Output of a DFT surrogate for materials that may not exist.

We ran ML-r2SCAN+rVV10 on Rb2S4SnSr (space group I222) (remark: without LO-TO splitting) and found that its highest optical phonon frequency at Γ is 346 cm^-1.
We ran ML-r2SCAN+rVV10 on an In2P2Sr(10-10) slab (space group P63/mmc) (from the bulk band edges) and found that its ionization potential (IP) is 2.8 eV.
When the amorphous Nd0.6Ta0.4O1.4/InAs insulator-semiconductor interface is calculated with ML-r2SCAN with hybrid band edges (remark: a learned potential made the glass; this method failed a lab check; 4f levels left out), the electron barrier height is 3.2 eV.
When Ga2MgSe4 (space group I-42m) is calculated with ML-r2SCAN+rVV10, the estimated band-gap energy is 1.7 eV.
When Mg6P2Pd (space group Pnma) is calculated with ML-r2SCAN, the ħω_p is 2.7 eV.
When Ga3NbTi2 (space group Cmmm) is calculated with ML-r2SCAN, the estimated band-gap energy is 0.0 eV.
We ran ML-r2SCAN with HSE06's shift on a-P0.48Si0.29Mg0.23O2.01 (remark: a learned potential made the glass; this method failed a lab check) and found that its estimated optical gap E_opt from Tauc extrapolation is 7.3 eV.
We ran ML-HSE06+SOC on the interface of In0.0625Al0.6875Ga0.25As with GaAs0.0625Sb0.9375, strained to GaSb (001) (remark: this method failed a lab check) and found that its valence-band edge of In0.0625Al0.6875Ga0.25As above that of GaAs0.0625Sb0.9375 is -0.6 eV.